These calculated values have been blurred a little, so none is exact

Q: What does approximate HSE06 give for the Ba_Hf-Ta_Hf complex in monoclinic HfO2?
A: The -1/-2 thermodynamic level (from VBM) is 4.68 eV.